{"compound": "R-3m Sb(0001)/Fd-3m Lu2Ti2O7(100) interface", "method": "ML-r2SCAN+rVV10", "remark": "this method failed a lab check", "work of separation [J m⁻²]": 0.30}
{"compound": "Fm-3m KF(100)/I41/a SrMgF4(001) interface", "method": "ML-r2SCAN+rVV10", "remark": "this method failed a lab check", "work of separation [J m⁻²]": 0.50}
{"compound": "P63/mmc WS2(0001) on C2/m Y2Si2O7(110)", "method": "ML-r2SCAN+rVV10", "remark": "this method failed a lab check", "work of separation [J m⁻²]": 0.37}
{"compound": "P63/mmc Mg(0001)/F-43m BAs(111)B interface", "method": "ML-r2SCAN+rVV10", "remark": "this method failed a lab check", "work of separation [J m⁻²]": 1.76}
{"compound": "Pm-3m YAg(110)/I4/mmm Ba2ZrO4(001) interface", "method": "ML-r2SCAN+rVV10", "remark": "this method failed a lab check", "work of separation [J m⁻²]": 1.14}
{"compound": "P-3m1 SrMg2Sb2(0001) on R-3c GaF3(01-12)", "method": "ML-r2SCAN+rVV10", "remark": "this method failed a lab check", "work of separation [J m⁻²]": 0.81}
{"compound": "Fm-3m Al(110)/P21/c As2Se3(010) interface", "method": "ML-r2SCAN+rVV10", "remark": "this method failed a lab check", "work of separation [J m⁻²]": 0.72}
{"compound": "P4/nmm PbBrF(001)/Pm-3m BaSnO3(110) interface", "method": "ML-r2SCAN+rVV10", "remark": "this method failed a lab check", "work of separation [J m⁻²]": 0.62}
{"compound": "Fm-3m Au(111) on Pnma Ca2Si(001)", "method": "ML-r2SCAN+rVV10", "remark": "this method failed a lab check", "work of separation [J m⁻²]": 2.14}
{"compound": "Imma Zn2SnO4(100) [spinel (110)]/R-3m MgAl2Se4(0001) interface", "method": "ML-r2SCAN+rVV10", "remark": "this method failed a lab check", "work of separation [J m⁻²]": 0.38}
{"compound": "P-3m1 BaMg2Sb2(10-11)/Pbca ZnAs(001) interface", "method": "ML-r2SCAN+rVV10", "remark": "this method failed a lab check", "work of separation [J m⁻²]": 0.60}
{"compound": "P63/m Ti3Se4(10-10)/P63/mmc Zr2InN(0001) interface", "method": "ML-r2SCAN+rVV10", "remark": "this method failed a lab check", "work of separation [J m⁻²]": 2.42}
{"compound": "R-3m LiPb(11-20)/Pnma NiSi(001) interface, lattice match 3", "method": "ML-r2SCAN+rVV10", "remark": "this method failed a lab check", "work of separation [J m⁻²]": 1.70}
{"compound": "Pnnm OsP2(001)/Fm-3m CeO2(110) interface", "method": "ML-r2SCAN+rVV10", "remark": "this method failed a lab check", "work of separation [J m⁻²]": 1.99}
{"compound": "P-6m2 TaN(10-10)/I4/mcm Mo5Si3(101) interface", "method": "ML-r2SCAN+rVV10", "remark": "this method failed a lab check", "work of separation [J m⁻²]": 3.03}
{"compound": "Fm-3m Al(100)/P21/c TaON(100) interface", "method": "ML-r2SCAN+rVV10", "remark": "this method failed a lab check", "work of separation [J m⁻²]": 1.59}
{"compound": "R-3m RbLuSe2(10-14)/P4/nmm NaMgAs(001) interface, lattice match 2", "method": "ML-r2SCAN+rVV10", "remark": "this method failed a lab check", "work of separation [J m⁻²]": 0.53}
{"compound": "P42/mnm MoO2(101)/Fm-3m Pt(100) interface", "method": "ML-r2SCAN+rVV10", "remark": "this method failed a lab check", "work of separation [J m⁻²]": 3.00}
{"compound": "Fm-3m TiN(100) on Fdd2 Sr3P4(110)", "method": "ML-r2SCAN+rVV10", "remark": "this method failed a lab check", "work of separation [J m⁻²]": 0.75}
{"compound": "I41/amd YPO4(110)/Pnma SrV2O6(100) interface", "method": "ML-r2SCAN+rVV10", "remark": "this method failed a lab check", "work of separation [J m⁻²]": 0.39}
{"compound": "R-3m Sb2Te2Se(0001)/I-42d CuPN2(110) interface", "method": "ML-r2SCAN+rVV10", "remark": "this method failed a lab check", "work of separation [J m⁻²]": 0.45}
{"compound": "Fdd2 Sr3P4(110)/I4/mmm Ba2PbO4(001) interface", "method": "ML-r2SCAN+rVV10", "remark": "this method failed a lab check", "work of separation [J m⁻²]": 0.91}
{"compound": "P43212 SiO2(001)/Pnnm Zr2Se(010) interface", "method": "ML-r2SCAN+rVV10", "remark": "this method failed a lab check", "work of separation [J m⁻²]": 2.70}
{"compound": "I-4 ZnGa2Te4(100)/Fm-3m LaP(100) interface", "method": "ML-r2SCAN+rVV10", "remark": "this method failed a lab check", "work of separation [J m⁻²]": 0.35}